Output of a DFT surrogate for real and hypothetical materials.

Calculations on S on O's site in AlGeO3 (P-31m) (in the growth that favours it most) with ML-r²SCAN with HSE06 band edges (remark: further charges may be stable) yield a formation energy for E_F in the middle of the band gap of 1.89 eV. With ML-DD-RSH-CAM, we obtain for the point defect S_C in C8H16CoO12 (P-1, #2) (remark: further charges may be stable) a donor level (+/0) above E_v of 1.86 eV. Calculations on YOs2GeSi(001) (I4mm, #107) with ML-r2SCAN meta-GGA yield a surface formation energy of 1.51 J/m2. With ML-HSE06 + spin-orbit coupling, we obtain for the In0.5625Ga0.4375As/indium phosphide heterojunction, pseudomorphic on InAs(001) (remark: this method failed a lab check) a band offset VBM(In0.5625Ga0.4375As) − VBM(InP) of 0.38 eV. With ML-HSE06 hybrid DFT, we obtain for RbTlSrNb6Bi18 (R3, #146) a predicted E_g of 0.24 eV. Calculations on La7Cu16AuO32 (P1, #1) with ML-r²SCAN+rVV10 yield a m_e* of 4.0 m_0. With ML-r2SCAN meta-GGA, we obtain for Pb on AlSb(110) a specific interfacial energy of 0.50 J/m2. With ML-r²SCAN+rVV10, we obtain for the neutral point defect v_Nb in NbZrTe5 (Cmcm, #63) (Nb-rich chemical potentials) a ΔE_f of 3.94 eV. Calculations on HfW7 (Im-3m, #229) with ML-r2SCAN meta-GGA yield a predicted E_g of 0.00 eV. Calculations on Sc2Al17(01-15) (R-3m, #166) with ML-r2SCAN meta-GGA yield a surface formation energy of 0.92 J/m2. With ML-r2SCAN meta-GGA, we obtain for Y3O3TeCl (R3m, #160) a hole effective mass of 0.63 m_0. Calculations on Zr3Mn2Co6GeTe4 (R3m, #160) with ML-r2SCAN meta-GGA yield a predicted E_g of 0.00 eV.